Surrogate-model predictions

At the ML-estimated r2SCAN+rVV10 level, hexagonal Co (0001) deposited on orthorhombic YGe (010) shows a separation work of 3.22 J m⁻².
According to ML-estimated r2SCAN+rVV10, orthorhombic GeAsSe (001) deposited on cubic ScN (100) has a separation work of 0.46 J m⁻².
According to ML-estimated r2SCAN+rVV10, inverse perovskite Ti3InN (100) deposited on tetragonal MoSi2 (001) has a separation work of 3.35 J m⁻².
At the ML-estimated r2SCAN+rVV10 level, trigonal Ge2Sb2Te5 (0001) deposited on hexagonal LaSeF (10-12) shows a separation work of 0.41 J m⁻².
According to ML-estimated r2SCAN+rVV10, ζ-Fe2N-type W2C (101) deposited on hexagonal Hf2S (0001) has a separation work of 5.36 J m⁻².
At the ML-estimated r2SCAN+rVV10 level, Pm-3m NdZn(100) on I4/mmm TiAl3(112) shows a separation work of 2.57 J m⁻².
At the ML-estimated r2SCAN+rVV10 level, tetragonal GeO2 (100) deposited on monoclinic Sc2Si2O7 (110) shows a separation work of 0.43 J m⁻².
According to ML-estimated r2SCAN+rVV10, orthorhombic Cu3Ge (001) deposited on hexagonal Hf (10-10) has a separation work of 3.56 J m⁻².
According to ML-estimated r2SCAN+rVV10, tetragonal Pt3Ge (101) deposited on rhombohedral Bi (01-12) has a separation work of 1.76 J m⁻².
At the ML-estimated r2SCAN+rVV10 level, P-31m BaSb2O6(11-20) on P63/mmc MoS2(0001) shows a separation work of 0.31 J m⁻².
At the ML-estimated r2SCAN+rVV10 level, cubic TiW (100) [bcc (100)] deposited on rutile-type IrO2 (100) shows a separation work of 5.62 J m⁻².
According to ML-estimated r2SCAN+rVV10, cubic RuAl (110) deposited on rhombohedral RbTmO2 (10-14) (remark: this method failed a lab check: work of separation) has a separation work of 1.13 J m⁻².
According to ML-estimated r2SCAN+rVV10, P21/m NbSe3(001) on Fm-3m Al(100) has a separation work of 0.9 J m⁻².
At the ML-estimated r2SCAN+rVV10 level, an Ir (001) coating on BeO (10−10) (remark: this method failed a lab check: a work of adhesion's change between two substrates) shows an ideal work of separation (W_sep) of 1.01 J m⁻².
At the ML-estimated r2SCAN+rVV10 level, hexagonal Hf5Al3N (0001) deposited on B3 BeTe (111)A (remark: this method failed a lab check: work of separation) shows a separation work of 2.45 J m⁻².
According to ML-estimated r2SCAN+rVV10, cubic Ir (100) deposited on orthorhombic perovskite YScO3 (100) (remark: this method failed a lab check: work of separation) has a separation work of 2.04 J m⁻².